Machine-learning estimates.

With ML-HSE06 hybrid DFT, we obtain for a V_S center in ordered BSe0.5S0.5 (P3m1) (remark: further charges may be stable) a (0/-) CTL above the VBM of 1.55 eV. With ML-r2SCAN meta-GGA, we obtain for amorphous Co73H22Al5 (mass density 1.746 g cm⁻³) (remark: a learned potential made the glass) a zero-frequency dielectric constant of 12.6. With ML-r2SCAN+rVV10 with HSE06 band edges, we obtain for interstitial H in Hf2TiIn4Ge4O20 (P-1) (remark: further charges may be stable) a (+/0) CTL above the VBM of 3.73 eV. Calculations on amorphous La2O3-Nb2O5-TiO2 (24.6 mol% TiO2 and 20.2 mol% Nb2O5, balance La2O3) with ML-r2SCAN+rVV10 (remark: a learned potential made the glass) yield an energy of formation of -3.53 eV/atom.